Neural-network predictions for possibly hypothetical materials

Calculations on the (010) surface of Ca7In3 (Pbca) with ML-r²SCAN yield an E_vac − E_F of 2.98 eV.
With ML-r²SCAN with HSE06 band edges, we obtain for the PdGa/3C-SiC(110) interface (remark: this method failed a lab check) a barrier height Φ_Bn of 0.76 eV.
With ML-r²SCAN+rVV10, we obtain for hexagonal Y₄GaC₂S (P-6m2, No. 187) (remark: without LO-TO splitting) a highest phonon wavenumber at q = 0 (without LO–TO splitting) of 471 cm^-1.
With ML-r²SCAN+rVV10, we obtain for 1L-ZrS₃ contacted by Ru(0001) an unrelaxed W_sep of 2.99 J/m².
Calculations on tetragonal CsLi₄Ta₂AgS₈ (I-42m, No. 121) with ML-r²SCAN yield a hole effective mass of 3.23 mₑ.
With ML-r²SCAN, we obtain for non-crystalline Ni–B–P (20 at.% Ni, 19 at.% B and 61 at.% P) (remark: a learned potential made the glass) a mass density (ρ) of 4.09 g/cm3.
With ML-r²SCAN with HSE06 band edges, we obtain for silicon on the aluminum site (Si_Al) in rhombohedral AlAg₂Sb₅O₁₅ (R-3, No. 148) (under the most favorable growth conditions for the defect) (remark: further charges may be stable) a defect formation energy with E_F halfway between the VBM and CBM of 1.18 eV.
With ML-r²SCAN, we obtain for cubic Ba₂InVO₆ (Fm-3m, No. 225) an effective mass of electrons of 3.3 mₑ.